Values estimated by a neural network for possibly hypothetical materials (not calculations).

When the Si0.4375Ge0.5625/Si0.78125Ge0.21875 heterojunction on Si0.75Ge0.25(001) is calculated with ML-HSE06+SOC (remark: this method failed a lab check), the hole barrier from the first layer into the second is 0.3 eV.
We ran ML-HSE06+SOC on the In0.0625Ga0.9375As0.0625Sb0.9375/Cd0.25Mg0.75Se0.625Te0.375 heterojunction on ZnTe(001) (remark: this method failed a lab check) and found that its hole barrier from the first layer into the second is 1.5 eV.
When Si0.03125Ge0.875Sn0.09375/Si0.9375Ge0.0625 on Si0.25Ge0.75(001) is calculated with ML-HSE06+SOC (remark: this method failed a lab check), the hole barrier from the first layer into the second is 0.8 eV.
We ran ML-HSE06+SOC on the In0.4375Ga0.5625As/In0.5Al0.5As0.0625Sb0.9375 heterojunction on InAs(001) (remark: this method failed a lab check) and found that its hole barrier from the first layer into the second is -0.3 eV.
We ran ML-HSE06+SOC on GaAs0.9375P0.0625/Al0.5Ga0.5As0.4375P0.5625 on GaAs(110) (remark: this method failed a lab check) and found that its hole barrier from the first layer into the second is 0.5 eV.
We ran ML-HSE06+SOC on the In0.3125Al0.375Ga0.3125As/GaAs0.5625P0.4375 heterojunction on InP(001) (remark: this method failed a lab check) and found that its hole barrier from the first layer into the second is -0.2 eV.
We ran ML-HSE06+SOC on the Hg0.625Mg0.375Se/In0.8125Al0.1875As heterojunction on InP(001) (remark: this method failed a lab check) and found that its hole barrier from the first layer into the second is -0.5 eV.
We ran ML-HSE06+SOC on the AlAs0.3125Sb0.6875/GaAs0.125Sb0.875 heterojunction on InP(110) (remark: this method failed a lab check) and found that its hole barrier from the first layer into the second is -0.6 eV.